# Approximate values from a learned model for materials that may not exist

Q: What does ML-r²SCAN shifted to the HSE06 gap give for tetragonal BeMgO₄Zn₂ (I-42m, tetragonal)?
A: The refractive index for 589 nm light polarised normal to the c axis is 1.84.

Task: estimate the ML-r²SCAN shifted to the HSE06 gap result for NaSc6Hf2N9 (R3m).
Answer: refractive index for 589 nm light polarised normal to the c axis 3.19

Q: What does ML-r²SCAN shifted to the HSE06 gap give for tetragonal As₂Gd₂MnO₂Zn (P-4m2, tetragonal)?
A: The refractive index for 589 nm light polarised normal to the c axis is 3.58.

Task: estimate the ML-r²SCAN shifted to the HSE06 gap result for La4GeOS6 (P63mc).
Answer: refractive index for 589 nm light polarised normal to the c axis 2.83

Task: estimate the ML-r²SCAN shifted to the HSE06 gap result for trigonal CF₂Mg₂N₂ (P-3, trigonal).
Answer: refractive index for 589 nm light polarised normal to the c axis 1.56

Task: estimate the ML-r²SCAN shifted to the HSE06 gap result for tetragonal BaCaO₈W₂ (I-4m2, tetragonal).
Answer: refractive index for 589 nm light polarised normal to the c axis 1.82

Task: estimate the ML-r²SCAN+U shifted to the HSE06 gap result for rhombohedral CrFe₆O₁₈ScSr₆ (R-3, rhombohedral).
Answer: refractive index for 589 nm light polarised normal to the c axis 2.10

Task: estimate the ML-r²SCAN+U+rVV10 shifted to the HSE06 gap result for tetragonal I₇Rb₃W (P4/mbm, tetragonal).
Answer: refractive index for 589 nm light polarised normal to the c axis 2.28

Q: What does ML-r²SCAN shifted to the HSE06 gap + SOC give for Mg4SnGe (P4/mmm)?
A: The refractive index for 589 nm light polarised normal to the c axis is 5.06.

Q: What does ML-r²SCAN shifted to the HSE06 gap give for KRhO2 (R-3m)?
A: The refractive index for 589 nm light polarised normal to the c axis is 2.55.

Task: estimate the ML-r²SCAN+rVV10 shifted to the HSE06 gap result for rhombohedral BiCl₆LiNa₂ (R3, rhombohedral).
Answer: refractive index for 589 nm light polarised normal to the c axis 1.89

Task: estimate the ML-r²SCAN+rVV10 shifted to the HSE06 gap result for tetragonal Ba₅OSe₄ (I4, tetragonal).
Answer: refractive index for 589 nm light polarised normal to the c axis 2.26

Task: estimate the ML-r²SCAN shifted to the HSE06 gap result for Zn3Tm4O9 (R32).
Answer: refractive index for 589 nm light polarised normal to the c axis 1.93

Q: What does ML-r²SCAN+U shifted to the HSE06 gap give for trigonal CoIrMoO₆ (P-31c, trigonal)?
A: The refractive index for 589 nm light polarised normal to the c axis is 2.42.

Q: What does ML-r²SCAN shifted to the HSE06 gap give for hexagonal FeOSeSr (P6₃mc, hexagonal)?
A: The refractive index for 589 nm light polarised normal to the c axis is 2.45.

Task: estimate the ML-r²SCAN shifted to the HSE06 gap result for tetragonal F₈HgNa₂Tl (I-4m2, tetragonal).
Answer: refractive index for 589 nm light polarised normal to the c axis 1.77